Surrogate-model predictions for known or invented materials

crystal & space group & case & method & result \\
\hline
Sr₅Al₃(001) & I4/mcm, #140 & - & ML-RPBE & E_ads of CO (RPBE) -1.17 eV \\
FeGe₄RhAu₂(101̄4) & P3̄m1, #164 & - & ML-BEEF-vdW, on RPBE's structures & ΔE_OH* (BEEF-vdW) -0.29 eV \\
Sc₈NiZn₂(010) & C2/m, #12 & - & ML-RPBE & adsorption energy of atomic nitrogen at the GGA-RPBE level -3.12 eV \\
hexagonal copper(I) phosphide(101̄0) & - & - & an ML model of the study of adsorption in HSE06 (starting from r2SCAN's structures) & HSE06 adsorption energy of H -0.21 eV \\
Co2B & P6222 & (11-20) surface & ML-RPBE & adsorption energy of atomic hydrogen at the GGA-RPBE level -0.48 eV \\
SrZn₂Sb₂(0001) & P3̄m1, #164 & - & an ML model of the study of adsorption in HSE06 (starting from r2SCAN's structures) & CO adsorption energy (HSE06) -0.28 eV \\
Fe₈Sb(110) & I4/mmm, #139 & - & ML-RPBE & adsorption energy of atomic oxygen at the GGA-RPBE level -0.66 eV \\
Ti₅GeSb₂(100) & I4/mcm, #140 & - & an ML model of the study of adsorption in HSE06 (starting from r2SCAN's structures) & HSE06 adsorption energy of F -2.81 eV \\
Mg₂Pd₄InGe(010) & P1, #1 & - & an ML model of the study of adsorption in HSE06 (starting from r2SCAN's structures) & HSE06 adsorption energy of N 1.31 eV \\
bismuth(III) selenide(010) & Fddd, #70 & - & an ML model of the study of adsorption in HSE06 (starting from r2SCAN's structures) & HSE06 adsorption energy of Cl 0.31 eV \\
NiRhMg₆(0001) & P3̄m1, #164 & - & an ML model of the study of adsorption in HSE06 (starting from r2SCAN's structures) & HSE06 adsorption energy of C 3.39 eV \\
CaLa14Zn3N5 & P21 & (101) surface & ML-RPBE & adsorption energy of atomic hydrogen at the GGA-RPBE level -0.83 eV \\
Tl2Ge3Se3 & R-3 & (10-11) surface & an ML model of the study of adsorption in HSE06+D4 (starting from r2SCAN+rVV10's structures) & adsorption energy ΔE_O calculated with HSE06+D4 1.04 eV \\
Mo₅O₂(100) & C2/c, #15 & - & ML-r²SCAN & ΔE_OH* (r2SCAN) -1.17 eV \\
MnNb₁₂Ge₆B₄(111) & P4/mbm, #127 & - & ML-RPBE & adsorption energy of atomic oxygen at the GGA-RPBE level -1.88 eV \\
Ti5GaB2 & I4/mcm & (001) surface & ML-RPBE & adsorption energy of atomic nitrogen at the GGA-RPBE level -3.24 eV \\